Machine-learning estimates, not calculations

Ge, Ta_Ge with a neighbouring V_Ge in the -1 charge state, diamond-cubic by ML-r2SCAN → migration enthalpy 1.69 eV
ZrO2 (P42/nmc), Sb on interstitial sites [-1], tetragonal by ML-r2SCAN → migration barrier 0.95 eV
ZrSiO4 (I41/amd), Sc migration by the interstitial mechanism, zircon-type, charge +1 by ML-r2SCAN → migration energy 0.27 eV
AlAs (F-43m), interstitial La diffusion, zinc-blende, charge +3 by ML-HSE06 → hopping barrier for long-range diffusion 1.56 eV
In2O3 (Ia-3), Bi migration by the interstitial mechanism, bixbyite, charge +3 by ML-predicted r2SCAN → migration energy 1.57 eV
wurtzite GaN, -3 state of the Cd_Ga-V_Ga pair by ML-estimated r2SCAN → kinetic barrier to long-range diffusion 2.2 eV
SiGe, diffusing Ta interstitials in the -1 charge state, ordered zinc-blende by estimated HSE06 → migration barrier 2.09 eV
SiO2, Fe_int carrying total charge 0, α-quartz by ML-estimated r2SCAN → long-range migration barrier 0.3 eV